Machine-learning estimates, not calculations

Within ML-estimated hybrid DFT (HSE06), a substitutional carbon impurity at the tin site adjacent to fluorine at an interstitial site in tetragonal rutile SnO2 is found to have a binding energy (positive if they attract) (Fermi level at mid-gap) of 0.89 eV.

Within ML-estimated hybrid DFT (HSE06), an aluminum substitutional adjacent to chromium at an interstitial site in diamond-cubic Ge (Fd-3m) is found to have a binding energy (positive if they attract) (between neutral defects) of 1.3 eV.

A substitutional carbon impurity at the aluminum site adjacent to chromium at an interstitial site in corundum (Al2O3) was studied in ML-predicted hybrid DFT (HSE06), where its binding energy (positive if they attract) (C_Al(0) + Cr_i(+1) → C_Al–Cr_i(+1)) equals 2.88 eV.

S on Se's site next to interstitial C in 2H-WSe2 (P63/mmc) was studied in ML-predicted hybrid DFT (HSE06), where its binding energy (positive if they attract) (between neutral defects) equals 0.42 eV.

A substitutional sodium impurity at the germanium site adjacent to a substitutional sodium impurity at the germanium site in alpha-quartz GeO2 (P3_121) was studied in estimated hybrid DFT (HSE06), where its binding energy (positive if they attract) (between neutral defects) equals 3.97 eV.

A substitutional carbon impurity at the oxygen site adjacent to iron at an interstitial site in monoclinic HfO2 was studied in surrogate hybrid DFT (HSE06), where its binding energy (positive if they attract) (between neutral defects) equals 2.85 eV.

A substitutional phosphorus impurity at the arsenic site adjacent to a substitutional silicon impurity at the arsenic site in zinc-blende GaAs was studied in ML-hybrid DFT (HSE06), where its binding energy (positive if they attract) (P_As(0) + Si_As(-1) → P_As–Si_As(-1)) equals 0.02 eV.

A substitutional silver impurity at the gallium site adjacent to a substitutional sulfur impurity at the nitrogen site in wurtzite GaN was studied in ML-predicted hybrid DFT (HSE06), where its binding energy (positive if they attract) (Ag_Ga(0) + S_N(+1) → Ag_Ga–S_N(+1)) equals 0.49 eV.

Within ML-predicted hybrid DFT (HSE06), In on Zn's site next to a vacancy of Zn in zinc-blende ZnSe (F-43m) is found to have a binding energy (positive if they attract) (In_Zn(+1) + v_Zn(-1) → In_Zn–v_Zn(0)) of 0.57 eV.

A substitutional copper impurity at the indium site adjacent to a substitutional germanium impurity at the indium site in bixbyite In2O3 (Ia-3) was studied in estimated hybrid DFT (HSE06), where its binding energy (positive if they attract) (Fermi level at mid-gap) equals 0.54 eV.

Within ML-estimated hybrid DFT (HSE06), Ag on Ga's site next to C on As's site in CuAu-I ordered InGaAs2 (P-4m2) (an ordered alloy) is found to have a binding energy (positive if they attract) (Ag_Ga(-1) + C_As(-1) → Ag_Ga–C_As(-2)) of -0.2 eV.

Within ML-estimated hybrid DFT (HSE06), a substitutional molybdenum impurity at the zirconium site adjacent to potassium at an interstitial site in monoclinic ZrO2 is found to have a binding energy (positive if they attract) (Mo_Zr(+2) + K_i(+1) → Mo_Zr–K_i(+3)) of -0.14 eV.

Within estimated hybrid DFT (HSE06), a substitutional carbon impurity at the silicon site adjacent to nitrogen at an interstitial site in zinc-blende Si0.5Ge0.5 (F-43m) (ordered mixed crystal) is found to have a binding energy (positive if they attract) (C_Si(0) + N_i(-1) → C_Si–N_i(-1)) of 0.74 eV.

Within ML-predicted hybrid DFT (HSE06), a substitutional arsenic impurity at the oxygen site adjacent to fluorine at an interstitial site in bixbyite Sc2O3 is found to have a binding energy (positive if they attract) (As_O(+5) + F_i(+1) → As_O–F_i(+6)) of 1.76 eV.

Interstitial Na next to interstitial O in cubic Y2O3 (Ia-3) was studied in surrogate hybrid DFT (HSE06), where its binding energy (positive if they attract) (between neutral defects) equals 3.41 eV.

Within surrogate hybrid DFT (HSE06), a substitutional zinc impurity at the aluminum site adjacent to a nitrogen interstitial in 2H-AlN is found to have a binding energy (positive if they attract) (Fermi level at the conduction band's bottom) of -1.28 eV.

Within surrogate hybrid DFT (HSE06), a substitutional gallium impurity at the silicon site adjacent to a substitutional antimony impurity at the carbon site in 4H-SiC is found to have a binding energy (positive if they attract) (between neutral defects) of 3.47 eV.

Lu on Hf's site next to Mg on Hf's site in HfZrO4 (Pc) (an ordered alloy) was studied in ML-hybrid DFT (HSE06), where its binding energy (positive if they attract) (between neutral defects) equals 1.12 eV.

Within ML-predicted hybrid DFT (HSE06), a substitutional hafnium impurity at the copper site adjacent to a substitutional lithium impurity at the copper site in cuprite (Cu2O) is found to have a binding energy (positive if they attract) (between neutral defects) of 0.21 eV.

Within estimated hybrid DFT (HSE06), manganese at an interstitial site adjacent to nickel at an interstitial site in diamond cubic Si is found to have a binding energy (positive if they attract) (between neutral defects) of 0.34 eV.

Within ML-hybrid DFT (HSE06), a silicon substitutional adjacent to lithium at an interstitial site in cubic diamond (C) is found to have a binding energy (positive if they attract) (Si_C(0) + Li_i(+1) → Si_C–Li_i(+1)) of 0.22 eV.

Within ML-hybrid DFT (HSE06), a substitutional gallium impurity at the zinc site adjacent to a substitutional germanium impurity at the zinc site in cubic ZnTe is found to have a binding energy (positive if they attract) (Fermi level at the valence band's top) of -0.47 eV.

Within ML-estimated hybrid DFT (HSE06), a substitutional niobium impurity at the molybdenum site adjacent to lithium at an interstitial site in 2H-MoS2 (P6_3/mmc) is found to have a binding energy (positive if they attract) (Fermi level at mid-gap) of 0.37 eV.

C on O's site next to interstitial N in tetragonal SrTiO3 (I4/mcm) was studied in surrogate hybrid DFT (HSE06), where its binding energy (positive if they attract) (Fermi level at the host's own trapped hole's level) equals -0.56 eV.